- Sr3PN (Pm-3m): ML-r²SCAN+rVV10 and r²SCAN integrated intensity of the strongest infrared absorption band 3553 km/mol
- Y2CuVO8 (F222, No. 22): ML-r²SCAN+U and HSE06 integrated intensity of the strongest infrared absorption band 2379 km/mol
- BaCa4Se5 (C2/m, No. 12): ML-r²SCAN+rVV10 and r²SCAN integrated intensity of the strongest infrared absorption band 679 km/mol
- Cs2Cr2O7 (C2/c): ML-r²SCAN integrated intensity of the strongest infrared absorption band 1311 km/mol